A fitted model's guesses for known or invented materials (not first-principles results)

Y2TaC2 (space group P-3m1), Ta and C on each other's sites, charge: 0 by ML-DFT-r2SCAN → antisite pair formation energy (nearby sites) 6.92 eV
C18H15NO6 (space group P4/ncc) by ML-DFT-HSE06 → high-frequency dielectric constant 2.88
tetragonal BiIn2Se4 (space group P4/nnc, no. 126), point defect S_Se, in the growth environment that most promotes this defect by ML-r2SCAN+rVV10 with HSE06 band edges (remark: further charges may be stable) → energy of defect formation with the Fermi level at the gap centre 0.08 eV
Cu3Au(111)/Ni2Si(210) stack by ML-r2SCAN+rVV10 (remark: this method failed a lab check) → reversible work per unit area to separate the interface into two free surfaces 3.16 J m⁻²
tetragonal As2EuPd2 (space group P4/mmm, no. 123), neutral point defect V_Eu, europium-rich environment by ML-DFT-r2SCAN → defect formation enthalpy ΔH_f 3.65 eV
monoclinic ClO3SeY (space group P21/m, no. 11) by ML-DFT-r2SCAN (remark: without LO-TO splitting) → maximum zone-center phonon frequency (no LO-TO splitting) 873 cm⁻¹
La2SnS5 (space group Pbam), Fe on Sn's site by ML-DFT-HSE06 (remark: further charges may be stable) → E(+/0) - E_VBM 0.01 eV
orthorhombic AlSc2Si (space group Amm2, no. 38) by ML-r2SCAN, quasi-harmonic to first order → mean linear thermal expansion coefficient at 300 K from r2SCAN 10.2 ×10⁻⁶ K⁻¹
β-AlIn0.25Ga0.75O3/β-Ga2O3 on β-Al1.25Ga0.75O3(−201) by an ML model of a dielectric-dependent hybrid + spin-orbit coupling (remark: this method failed a lab check) → conduction band offset of β-Ga2O3 with respect to β-AlIn0.25Ga0.75O3 -0.60 eV
orthorhombic Co2Dy2Mg (space group Immm, no. 71) by ML-DFT-r2SCAN → E_f -0.07 eV atom⁻¹
tetragonal CS2Sc4Si (space group I4/mmm, no. 139), (110) surface by ML-DFT-PBEsol → electron work function 3.74 eV
orthorhombic CrNpSb (space group Immm, no. 71), (102) surface by ML-r2SCAN+rVV10 → electron work function 3.73 eV